{"formula": "KGa5", "sg": "#191", "xc": "ML-r2SCAN+rVV10", "estimated bandgap energy [eV]": 0.00}
{"formula": "Zn2Si2N3P", "sg": "#5", "case": "silicon–zinc anti-site defect pair, charge: 0", "xc": "ML-r2SCAN+rVV10", "swap energy ΔE_swap for two nearby atoms [eV]": 1.93}